Machine-learning estimates for real and hypothetical materials (not first-principles results)

Formula  Space group  Method  Width of the hyperbolic frequency range [eV]
Ca2Fe3Al4  Fmmm  ML-r2SCAN  0.00
trigonal Zr7V2C9  P-31m, #162  ML-r2SCAN  0.00
orthorhombic CsAuCu4  Cmcm, #63  ML-r2SCAN  0.06
orthorhombic Ba2InAu  Pmc2_1, #26  ML-r2SCAN  0.00
orthorhombic La2Zn3Al  Imm2, #44  ML-r2SCAN  0.00
orthorhombic Fe4Co2Re2GeP5  Pnma, #62  ML-r2SCAN  0.00
orthorhombic La6As2CS3  Amm2, #38  ML-r2SCAN+rVV10  0.00
rhombohedral Sr2MgAl12Zn4Au  R-3m, #166  ML-r2SCAN  0.00
monoclinic In4Bi3Sb9Rh16  Pm, #6  ML-r2SCAN  0.00
Ba2SrCa3  Cmmm  ML-r2SCAN  0.00
NbGa2W3  C2/m  ML-r2SCAN  0.00
trigonal VMnIrZn  P3_121, #152  ML-r2SCAN  0.00
tetragonal Sr4LaIn5  P4/mmm, #123  ML-r2SCAN  0.00
trigonal Sm8Al3SeS4  P3m1, #156  ML-r2SCAN  0.00
Sc4IrPd2Zn  R-3m  ML-r2SCAN  0.00
monoclinic La3Zn16Pt4W2Au2  C2/m, #12  ML-r2SCAN  0.00
Pd5Ge3  Cmmm  ML-r2SCAN  0.00
tetragonal YPdSiN  P4/nmm, #129  ML-r2SCAN  0.00
tetragonal Mn2Co4AsP  P4/mmm, #123  ML-r2SCAN  0.00
tetragonal Nb3Al8Fe4Pd2  I4/mmm, #139  ML-r2SCAN  0.00
monoclinic LaCoGa  C2/m, #12  ML-r2SCAN  0.00
monoclinic Au4Ga2Sn5  C2/m, #12  ML-r2SCAN  0.00
tetragonal HfMn2Al5  I4/mmm, #139  ML-r2SCAN  0.00
monoclinic La6NP5  C2/m, #12  ML-r2SCAN+rVV10  0.00
rhombohedral Zr7Sc2Nb14GeB14  R-3m, #166  ML-r2SCAN  0.00
tetragonal Rh5Cu2GaMg2  P4/mbm, #127  ML-r2SCAN  0.00
monoclinic NiZn2Si2  C2/m, #12  ML-r2SCAN  0.00
triclinic Cu5Ni4Al  P-1, #2  ML-r2SCAN  0.00
tetragonal BaIn  I4/mmm, #139  ML-r2SCAN  0.00
hexagonal Y3RuSn3Ge2  P-62m, #189  ML-r2SCAN  0.00
hexagonal Sc6Ta5Mo4S15  P6_3/mmc, #194  ML-r2SCAN  0.00
Au2InSn  P-6m2  ML-r2SCAN  0.00